1. Al3B3P2O6 (Imm2): ML-r²SCAN elastic constant C33 199 GPa
2. ReK₂OF₅ (Pnma): ML-r2SCAN+rVV10 elastic constant C33 48 GPa
3. Na3Co(NO2)6 (R-3): ML-r2SCAN+U elastic constant C33 61 GPa
4. SrYPd4Al2 (P-6m2): ML-r²SCAN elastic constant C33 88 GPa
5. La₈SiTe₅ (I-4): ML-r2SCAN+rVV10 elastic constant C33 104 GPa
6. MgMn5O9F (P1): ML-r2SCAN+U elastic constant C33 139 GPa
7. Hf2Ag (I4/mmm): ML-r²SCAN elastic constant C33 154 GPa
8. Fe₄Cd₃SrO₁₀ (C2/c): ML-r2SCAN+U and HSE06 elastic constant C33 203 GPa